Approximate values: calculated results with some random noise added.

Method: approximate r²SCAN; property: pair binding energy for Ga_Al′′ + Oᵢ′′ → (Ga_Al–Oᵢ)′′′′ (positive means attraction); structure: a Ga-for-Al substitution complexed with interstitial O in α-aluminum(III) oxide (remark: some electrons of Ga_Al–O_i(-4) may be the host's own; Ga_Al–O_i(-4) may not be converged; some electrons of Ga_Al(-2) may be the host's own); value: 0.02 eV.
The approximate r²SCAN functional places the pair binding energy for V_Hf′′′′ + V_O× → (V_Hf–V_O)′′′′ (positive means attraction) for a hafnium–oxygen divacancy in ferroelectric orthorhombic hafnium(IV) oxide (remark: v_Hf–v_O(-4) may not be converged; v_Hf(-4) may not be converged; v_Hf can rearrange into a lower defect) at about 0.42 eV.
The short answer is that the approximate HSE pair binding energy for Ti_Al• + Y_Al× → (Ti_Al–Y_Al)• (positive means attraction) for a Ti-for-Al substitution complexed with an Y-for-Al substitution in w-aluminium nitride is 0.10 eV.
The short answer is that the approximate HSE pair binding energy for La_Hf× + Ti_Hf× → (La_Hf–Ti_Hf)× (positive means attraction) for a La-for-Hf substitution complexed with a Ti-for-Hf substitution in zircon-type hafnium(IV) silicate is about 0.5 eV.
Evaluating the pair binding energy for Sn_In• + V_In′′′ → (Sn_In–V_In)′′ (positive means attraction) for a Sn-for-In substitution complexed with an In-site vacancy in cubic diindium trioxide with approximate PBE0 gives 1.31 eV.
Note on Be on B's site next to a vacancy of B in h-BN (P63/mmc) (remark: Be_B–v_B(-4) may not be converged; Be_B–v_B can rearrange into a lower defect; v_B(-3) may not be converged; v_B can rearrange into a lower defect): pair binding energy for Be_B′ + V_B′′′ → (Be_B–V_B)′′′′ (positive means attraction) with approximate HSE is about -1.61 eV.
For the pair binding energy for Hf_Si× + V_O•• → (Hf_Si–V_O)•• (positive means attraction) for a Hf-for-Si substitution complexed with an O-site vacancy in α-quartz silicon(IV) oxide (remark: Hf_Si–v_O(+2) may not be converged), the approximate PBE0 value is about 1.54 eV.
For a Cl-for-O substitution complexed with a Zn-for-Ga substitution in β-gallium sesquioxide (C2/m, No. 12), the pair binding energy for Cl_O• + Zn_Ga× → (Cl_O–Zn_Ga)• (positive means attraction) at the approximate HSE level of theory is 1.08 eV.
Based on approximate PBE0, the pair binding energy for Sr_Hf× + Fᵢ× → (Sr_Hf–Fᵢ)× (positive means attraction) for a Sr-for-Hf substitution complexed with a F interstitial in monoclinic hafnium(IV) oxide (remark: Sr_Hf–F_i(0) can rearrange into a lower defect; the host may rearrange around Sr_Hf–F_i(0); Sr_Hf–F_i can rearrange into a lower defect; the host may rearrange around Sr_Hf(0); the host may rearrange around F_i(0); F_i can rearrange into a lower defect) is estimated at about 2.00 eV.
What does approximate HSE give for the pair binding energy for EF at the CBM (positive means attraction) of a Si-for-Zn substitution complexed with a Si-for-Zn substitution in wurtzite zinc monoxide (remark: Si_Zn–Si_Zn(+4) may not be converged)? -2.2 eV.
Within the approximate HSE approximation, the pair binding energy for EF at midgap (positive means attraction) for C on S's site next to Nb on Mo's site in 2H-MoS2 (P63/mmc) takes the value about 0.04 eV.
For a Be-for-Ga substitution complexed with a Mg-for-Ga substitution in wurtzite gallium mononitride (P6₃mc, No. 186), the pair binding energy for Be_Ga′ + Mg_Ga′ → (Be_Ga–Mg_Ga)′′ (positive means attraction) expected from approximate HSE is -0.64 eV.
For Ge at a substitutional site complexed with a Cr interstitial in diamond cubic elemental silicon (Fd-3m, No. 227), the approximate HSE pair binding energy for Ge_Si× + Crᵢ• → (Ge_Si–Crᵢ)• (positive means attraction) is about -0.12 eV.
